Formula; Symmetry; Method; Remark; Result
Ba2MgAl3Ge4; P-4m2; ML-r²SCAN; -; shear modulus of elasticity 30.2 GPa
interface between crystalline SrMoC2 and amorphous ZrO2; -; ML-r²SCAN; a learned potential made the glass; ideal work of separation with unrelaxed surfaces 2.76 J m-2
In0.3125Al0.1875Ga0.5P/Sn0.0625Ge0.9375 heterostructure (substrate: Si0.5Ge0.5(001)); -; ML-HSE06+SOC; this method failed a lab check; valence band offset ΔEv (positive if lower in the second layer) -1.31 eV
Y2Ca2O5 (131); C2/m, no. 12; ML-r²SCAN; -; ionization potential (IP) 4.76 eV
C8H7PO3S; P2_1/m, no. 11; ML-r2SCAN+rVV10; -; predicted bandgap 3.41 eV
MgYNaTe3; P6_322, no. 182; ML-r2SCAN+rVV10; -; formation energy from the elements -1.35 eV atom⁻¹
ZnBe2S3; Imm2; ML-r2SCAN+rVV10; -; shear modulus of elasticity 55 GPa
Sr-terminated SrZrO3(101) covered by Sb(0001); -; ML-r2SCAN+rVV10 with HSE06 band edges; -; Schottky barrier Φn 3.15 eV